compound  symmetry  case  method  remark  result
Ce2Pm6Lu4Pt3Al2Sn7O42  P-3m1  -  ML-r²SCAN  -  formation energy -2.75 eV per atom
I4/mcm Zr2Ni(101) on Fm-3m Ir2P(111)  -  -  ML-r2SCAN+rVV10  this method failed a lab check  work of separation 4.59 J/m²
MgRhAgIn  F-43m  -  ML-r²SCAN  -  formation energy -0.34 eV per atom
orthorhombic CeY$_3$Sc$_3$V$_2$Rh  Pmc2$_1$  -  ML-r²SCAN  -  plasma frequency 1.35 eV
amorphous SiO$_2$/HfO$_2$ interface modified by an oxide layer of 50 at.% Cs and 50 at.% W on a cation basis  -  -  ML-r²SCAN  a learned potential made the glass; this method failed a lab check; the HfO2 is largely crystalline  threshold shift -1.230 V
C14H30N4O10  P-1  neutral O vacancy, O-rich  ML-r²SCAN  -  formation energy 2.54 eV
melt-quenched amorphous (ZnO)$_{0.576}$(MgO)$_{0.209}$(WO$_3$)$_{0.168}$(In$_2$O$_3$)$_{0.047}$  -  -  ML-r2SCAN+rVV10  a learned potential made the glass  formation energy -2.01 eV/atom
Ce(001) deposited on MgO(001) (rock salt type)  -  -  ML-r2SCAN+rVV10  this method failed a lab check  work of separation 0.78 J/m²
monoclinic Sr$_8$AuO$_2$  C2/m  -  ML-r2SCAN+rVV10  -  plasma frequency 2.01 eV
orthorhombic Sr$_6$AgFe$_2$  Immm  Ag/Fe site exchange, charge: 0  ML-r²SCAN  -  energy to exchange two nearby atoms 0.25 eV
AlAs$_{1-x}$Sb$_x$ (x = 0.6875)/In$_x$Ga$_{1-x}$As (x = 0.5), strained to AlAs$_{0.375}$Sb$_{0.625}$ (001)  -  -  ML-HSE06 with spin–orbit coupling  this method failed a lab check  electron barrier from the first layer into the second -1.02 eV
melt-quenched amorphous Si$_{0.9}$Ta$_{0.1}$O$_{1.004}$N$_{0.698}$  -  -  ML-r2SCAN with HSE06's shift  a learned potential made the glass; this method failed a lab check  predicted Tauc gap 3.96 eV